Neural-network predictions for materials that may not exist.

compound  space group  method  estimated band gap [eV]
CaMg₆Ni₁₀O₂₁  C2/c, #15  ML-HSE  1.74